Neural-network predictions for known or invented materials:

With ML-DFT-r2SCAN, we obtain for a (1 0 2)-oriented surface of PaAu₂In (I4/mmm) a work function of 3.86 eV.